Learned estimates of DFT results for possibly hypothetical materials

CaSn₄Se₅ (I4/m, no. 87) by ML-r2SCAN+rVV10 => effective mass (holes) 0.131 mₑ
skutterudite LaRu₄P₁₂ by ML-DFT-r2SCAN (remark: without LO-TO splitting) => ω_max(Γ) 419 cm-1
amorphous SiO₂/HfO₂ with a mixed-oxide dipole layer (75% Na, 25% W) by ML-DFT-r2SCAN (remark: a learned potential made the glass; this method failed a lab check; the HfO2 is largely crystalline) => threshold-voltage change (ΔVTH) -1.351 V
CuZn₂InS₄(101) surface (I4̄2m, no. 121), from the bulk band edges by ML-DFT-r2SCAN => ionization energy 5.51 eV
tungsten ditelluride (P6₃/mmc, no. 194), point defect I_{Te} by ML-DD-RSH-CAM (remark: further charges may be stable) => E(+/0) - E_VBM 1.01 eV
Bi₆CoAs₃O₁₈(101̄) surface (P1, no. 1) by ML-DFT-r2SCAN => γ_surf 0.61 J/m^2
CdMnBr₄ (R3̄m, no. 166) by ML-r2SCAN+U+rVV10 => effective mass (holes) 2.31 mₑ
GaP₂ homobilayer by ML-r2SCAN+rVV10 (remark: this method failed a lab check) => work of separation 0.357 J/m^2
YTh₆ScC₈ (Immm, no. 71) by ML-r2SCAN+rVV10 => shear elastic modulus 77 GPa
cubic nickel monoaluminide (111) on trigonal titanium ditelluride (0001) by ML-r2SCAN+rVV10 (remark: this method failed a lab check) => work of separation 1.32 J/m^2
CrSiSe3 (R-3) by ML-r2SCAN+rVV10 => K0 37.0 GPa
PtGa₂ (P6₄22, no. 181), Gaᵢ diffusion, path: the easiest by ML-r2SCAN on a learned potential's paths => Em 0.24 eV